Machine-learning estimates, not calculations

formula & symmetry & system & functional & remark & result \\
\hline
baddeleyite-type HfO2 & - & Na–As complex (NaHf–AsHf) & surrogate HSE06 & - & E_bind for (As_Hf–Na_Hf)[-2] formed from As_Hf[+1] + Na_Hf[-3] (energy cost of separating the pair) 1.26 eV \\
β-Ga2O3 & #12 & Sn–Nb complex (SnGa–NbGa) & estimated HSE06 & - & E_bind for EF at midgap (energy cost of separating the pair) -0.66 eV \\
wurtzite ZnO & P63mc & Ag on Zn's site next to B on Zn's site & surrogate HSE06 & - & E_bind for EF at the CBM (energy cost of separating the pair) 0.78 eV \\
Al2O3 & #12 & W interstitial migration, θ-phase, 4+ charge state & surrogate r2SCAN & - & migration barrier 1.79 eV \\
CoSi2 & #225 & migration of the F_Si–Vac_Si pair, fluorite-type & surrogate r2SCAN & - & migration barrier 1.86 eV \\
GaN & - & vanadium interstitial adjacent to a Be interstitial & ML-estimated HSE06 & - & E_bind for (Be_i–vanadium_i)[+5] formed from Be_i[+2] + vanadium_i[+3] (energy cost of separating the pair) -1.92 eV \\
C & Fd-3m & Mg on C's site next to interstitial Ni & estimated HSE06 & shallow levels aren't counted & double donor level (+2/+1) above Ev 0.18 eV \\
Si & - & Te–Pd complex (TeSi–PdSi) & ML-estimated HSE06 & - & E_bind for (Pd_Si–Te_Si)[0] formed from Pd_Si[-1] + Te_Si[+1] (energy cost of separating the pair) 1.5 eV \\
SiC & #186 & Lu interstitial migration, 4H, 3+ charge state & ML-HSE06 & - & migration barrier 2.01 eV \\
MgO & - & B–Ag complex (BMg–AgMg) & estimated HSE06 & - & E_bind for neutral pair from neutral constituents (energy cost of separating the pair) 4.4 eV \\
baddeleyite (ZrO2) & - & vacancy–La complex (VZr–LaZr) & surrogate HSE06 & - & E_bind for (La_Zr–Vac_Zr)[-1] formed from La_Zr[-1] + Vac_Zr[0] (energy cost of separating the pair) 0.88 eV \\
ZnTe & - & W interstitial migration, 1+ charge state & ML-estimated r2SCAN & - & migration barrier 1.19 eV \\
HfZrO4 & #7 & W–Cd complex (WHf–CdZr), chemically ordered alloy & ML-estimated HSE06 & shallow levels aren't counted & acceptor level (0/-1) above Ev 3.45 eV \\
Nb & Im-3m & P migration by the vacancy mechanism, bcc, on Nb's site, paired with a vacancy of Nb & ML-r2SCAN & - & migration barrier 1.06 eV \\
alpha-SnO & #129 & Cl–Y complex (Cl_i–Y_Sn) & ML-predicted HSE06 & - & E_bind for neutral pair from neutral constituents (energy cost of separating the pair) 1 eV \\
Ge & - & Zn–C complex (ZnGe–CGe) & estimated HSE06 & - & E_bind for neutral pair from neutral constituents (energy cost of separating the pair) 0.4 eV \\
InGaZnO4 & P2/m & Ag on Ga's site next to F on O's site, an ordered alloy & estimated HSE06 & shallow levels aren't counted & donor level (+1/0) below Ec 2.5 eV \\
molybdenite (MoS2) & #194 & Zn–Se complex (ZnMo–SeS) & ML-predicted HSE06 & - & E_bind for neutral pair from neutral constituents (energy cost of separating the pair) 0.19 eV \\
AlN & - & P–B complex (PN–BAl) & surrogate HSE06 & - & E_bind for (B_Al–P_N)[+2] formed from B_Al[+1] + P_N[+1] (energy cost of separating the pair) 1.84 eV \\
alpha-quartz SiO2 & #154 & Zn–C complex (ZnSi–CSi) & ML-HSE06 & - & E_bind for EF at the CBM (energy cost of separating the pair) 0.34 eV \\
zircon-type ZrSiO4 & - & Lu–As complex (LuSi–AsSi) & ML-predicted HSE06 & shallow levels aren't counted & donor level (+1/0) above Ev 0.8 eV \\
cubic Y2O3 & Ia-3 & Ga on Y's site next to a vacancy of Y & ML-HSE06 & shallow levels aren't counted & acceptor level (0/-1) above Ev 1.92 eV \\
AlAs & - & Nb interstitial migration, neutral charge state & ML-r2SCAN & - & migration barrier 1.77 eV \\
beta-Si3N4 & #176 & Hf–Ca complex (HfSi–CaSi) & surrogate HSE06 & shallow levels aren't counted & acceptor level (0/-1) above Ev 1.45 eV \\